formula & symmetry & case & method & remark & VBM depth below vacuum [eV] \\
\hline
Cs3NiF7 & P4/mbm & (110) surface, from the bulk band edges & ML-hybrid DFT (HSE06) & - & 7.32 \\
Ba5SnTe6 & C2/m & (10-1) surface, from the bulk band edges & ML-r2SCAN+rVV10 & - & 4.49 \\
BeGaSiP3(111) & #1 & from the bulk band edges & ML-hybrid DFT (HSE06) & - & 5.78 \\
CrBi(PO4)2(001) & #11 & from the bulk band edges & ML-r2SCAN+U & - & 6.77 \\
NaBe4N2O4(130) & #44 & from the bulk band edges & ML-DFT (r2SCAN) & - & 4.99 \\
BiSnBO4(001) & #4 & from the bulk band edges & ML-hybrid DFT (HSE06) & - & 5.28 \\
MgSc2Se4(001) & #51 & from the bulk band edges & ML-DFT (r2SCAN) & - & 5.86 \\
Ti9Sn2B6O29(-111) & #2 & from the bulk band edges & ML-hybrid DFT (HSE06) & - & 7.09 \\
NaAuS5(001) & #8 & from the bulk band edges & ML-hybrid DFT (HSE06) & - & 5.44 \\
SnSb2Te4 & R-3m & (10-11) surface, from the bulk band edges & ML-hybrid DFT (HSE06) & - & 4.55 \\
Ca4(CN2)N2(001) & #62 & from the bulk band edges & ML-DFT (r2SCAN) & - & 1.99 \\
SrYGaO4(101) & #62 & from the bulk band edges & ML-DFT (r2SCAN) & - & 5.14 \\
C5H6OS(203) & #19 & from the bulk band edges & ML-DFT (r2SCAN) & - & 5.61 \\
Nd2Co(SeO4)2(WO3)2 & P-1 & (101) surface, from the bulk band edges & ML-r2SCAN+U & 4f levels left out & 6.82 \\
Ba2Ca4Y2O9(001) & #4 & from the bulk band edges & ML-DFT (r2SCAN) & - & 3.58 \\
SrWON2(113) & #38 & from the bulk band edges & ML-hybrid DFT (HSE06) & - & 5.45 \\
Lu2PdO4(100) & #14 & from the bulk band edges & ML-hybrid DFT (HSE06) & - & 5.60 \\
Mg16ZrSn8Ge7P32(120) & #82 & from the bulk band edges & ML-r2SCAN+rVV10 & - & 5.50 \\
Al2(SeO4)3 & P21/c & (10-1) surface, from the bulk band edges & ML-hybrid DFT (HSE06) & - & 10.23 \\
Sr3ZnRu2O9(013) & #14 & from the bulk band edges & ML-hybrid DFT (HSE06) & - & 6.76 \\
ScYTe3 & Pnma & (102) surface, from the bulk band edges & ML-hybrid DFT (HSE06) & - & 5.24 \\
KCdAs & P63/mmc & (10-12) surface, from the bulk band edges & ML-r2SCAN+rVV10 & - & 3.64 \\
NaBaBO3(111) & #118 & from the bulk band edges & ML-hybrid DFT (HSE06) & - & 4.87 \\
KYHf3CN4(01-12) & #166 & from the bulk band edges & ML-hybrid DFT (HSE06) & - & 3.50 \\
CaFe2O4-type BaLa2O4(100) & - & from the bulk band edges & ML-hybrid DFT (HSE06) & - & 4.20 \\
Sr3Al2S6(100) & #15 & from the bulk band edges & ML-r2SCAN+rVV10 & - & 5.06 \\
K4BaI6 & Cmcm & (101) surface, from the bulk band edges & ML-hybrid DFT (HSE06) & - & 6.23 \\
BaAgTaS4(110) & #205 & from the bulk band edges & ML-hybrid DFT (HSE06) & - & 6.51 \\
HgZn2SiS5(010) & #9 & from the bulk band edges & ML-r2SCAN+rVV10 & - & 6.52 \\
AgZnAsO4(121) & #82 & from the bulk band edges & ML-hybrid DFT (HSE06) & - & 8.07 \\
Eu2TeO6(10-2) & #14 & from the bulk band edges & ML-DFT (r2SCAN) & - & 6.28 \\
LiSrBO3(010) & #14 & from the bulk band edges & ML-hybrid DFT (HSE06) & - & 6.39 \\